ML estimates for possibly hypothetical materials (not simulated directly)

## NiSi3P4 [Pmn21], P and Si on each other's sites, charge: 0
ML-r2SCAN+rVV10 results
site-exchange energy for two neighboring atoms: 0.87 eV

## BiScNbO6 [P42nm], Nb and Sc on each other's sites, charge: 0
ML-r2SCAN results
site-exchange energy for two neighboring atoms: -0.07 eV

## RuIr6Cu [P4/mmm], Cu and Ru on each other's sites, charge: 0
ML-r2SCAN results
site-exchange energy for two neighboring atoms: -0.23 eV

## SnFeCu6S8 [#216], (Sn_Cu + Cu_Sn) defect complex, charge: 0
ML-r2SCAN results
site-exchange energy for two neighboring atoms: 0.99 eV

## IrAg2Au3 [Cmmm], Ag and Ir on each other's sites, charge: 0
ML-r2SCAN results
site-exchange energy for two neighboring atoms: -0.19 eV

## Bi5ZrBa3 [#193], (Zr_Ba + Ba_Zr) defect complex, charge: 0
ML-r2SCAN+rVV10 results
site-exchange energy for two neighboring atoms: 2.34 eV

## ScGa2 [I41/amd], Ga and Sc on each other's sites, charge: 0
ML-r2SCAN results
site-exchange energy for two neighboring atoms: 2.52 eV

## AuBa [#62], (Au_Ba + Ba_Au) defect complex, charge: 0
ML-r2SCAN results
site-exchange energy for two neighboring atoms: 3.52 eV